Surrogate-model predictions for real and hypothetical materials (not simulated directly):

NbSBr3 [P2/c]
functional: ML-r²SCAN+rVV10 shifted to the HSE06 gap
double refraction at long wavelengths: 0.20

CaZrF6 [R-3]
functional: ML-r²SCAN shifted to the HSE06 gap
double refraction at long wavelengths: 0.004

CoAlCrO<sub>4</sub> [Imma]
functional: ML-r²SCAN+U shifted to the HSE06 gap
double refraction at long wavelengths: 0.03

PtSiSeS<sub>2</sub> [C2/m]
functional: ML-r²SCAN+rVV10 shifted to the HSE06 gap
double refraction at long wavelengths: 0.4

Pa2Sb6O19 [Cmcm]
functional: ML-r²SCAN+U shifted to the HSE06 gap
double refraction at long wavelengths: 0.07

Ca<sub>3</sub>MgMn<sub>4</sub>O<sub>8</sub> [P6<sub>3</sub>/mmc]
functional: ML-r²SCAN+U shifted to the HSE06 gap
double refraction at long wavelengths: 0.017

Mg<sub>3</sub>ZnCu<sub>2</sub>HgPdS<sub>8</sub> [P2<sub>1</sub>2<sub>1</sub>2<sub>1</sub>]
functional: ML-r²SCAN shifted to the HSE06 gap
double refraction at long wavelengths: 0.3

Cs<sub>3</sub>AcSb<sub>2</sub>O<sub>6</sub> [P-3m1]
functional: ML-r²SCAN+rVV10 shifted to the HSE06 gap
double refraction at long wavelengths: 0.05